Properties predicted by machine learning for possibly hypothetical materials (not first-principles results):

[ML-HSE06 hybrid DFT] triclinic BaAs2F12 [P1], Si dopant on an As site (remark: further charges may be stable): E(0/-) - E_VBM = 2.65 eV
[ML-r2SCAN with HSE06 band edges] NaBH4 [P42/nmc], H vacancy (remark: further charges may be stable): E(0/-) - E_VBM = 5.59 eV
[ML-HSE06 hybrid DFT] orthorhombic antiperovskite Sr3SiO, B dopant on a Si site (remark: further charges may be stable): E(0/-) - E_VBM = 0.35 eV
[ML-HSE06 hybrid DFT] orthorhombic Ga4BaO7 [Pmn2_1], Mn dopant on a Ga site (remark: further charges may be stable): E(0/-) - E_VBM = 3.04 eV